Surrogate-model predictions

| compound | theory | separation work [J m⁻²] |
|---|---|---|
| film of TiSi2(001) [Fddd] on tetragonal Ni2B(101) | ML-predicted r2SCAN+rVV10 | 3.9 |
| film of MAX-phase Ti2AlN(0001) on rhombohedral Bi4Se3(0001) | ML-predicted r2SCAN+rVV10 | 2.9 |
| film of hexagonal WN(0001) on hexagonal MoN(11-20) | ML-predicted r2SCAN+rVV10 | 5 |
| film of TiSi2(010) [Fddd] on tetragonal NbP(001) | ML-predicted r2SCAN+rVV10 | 4 |